Estimates, from a fitted model

Columns: ML-estimated dielectric constant; ML-estimated volume per atom [Å³]; ML-estimated point of fusion [K]; ML-estimated bulk modulus [GPa]; ML-estimated enthalpy of formation from the elements [eV atom⁻¹]
Sr₂CoIr₂O₇ is 14.2 12.40 1629 160 -1.83
Lu2MoCl12 is 5.5 28.0 566 13 -1.70
NaCaF₃ is 7.9 13.81 1274 57 -3.72
NaLiWO₄ is 6.4 12.67 999 52 -2.34
H₄C₂Cl₆O₁₃ is 4.23 14.50 247 11 -0.25
K₆Li₈SiW₃O₁₈ is 8.7 13.23 1120 52 -2.38
As₂S₂O₁₁ is 7.5 11.80 839 57 -1.39
CaCd(GeO₃)₂ is 9.3 12.76 1600 100 -2.21
Na2Yb2Ga2TeO10 is 13.6 11.94 1762 130 -2.51
SrSnAs₂O₈ is 9.1 14.20 1502 58 -1.99
SiH₂N₂O₆ is 4.29 11.02 449 21 -0.92
CuTiO₃ (copper(II) titanate) is 19.1 10.98 1680 90 -2.30
P4/ncc ZnBi2S4 is 36.0 24.5 1045 36 -0.51
R3̄ MoI₆ is 10.3 37.9 522 11 -0.17
Ca0.1Pb1.9HgO2Cl2 is 24.9 21.8 825 32 -1.15
Ca₄ErAu₃O₁₀ is 12.7 13.64 1626 110 -2.16
Gd₁.₈Er₀.₂CrSbO₇ is 16.0 12.30 2108 180 -2.92
NaSi2O5 is 7.2 10.43 1383 120 -2.93
TaMn₂InO₆ is 19.6 11.88 1943 160 -2.41
KTa₀.₃₇Nb₀.₆₃O₃ is 499 12.91 1882 160 -2.85
ScNi₂AsW₂O₁₂ is 14.4 11.06 1602 170 -2.13
Ti₅Cl₉ is 6.3 21.6 1059 21 -1.78
Ba₁.₂Sr₀.₈YNLa₀.₀₁₆O₆.₀₃₂ is 16.3 14.35 1769 100 -2.64
La2InRhO6 is 19.6 13.18 2100 170 -2.66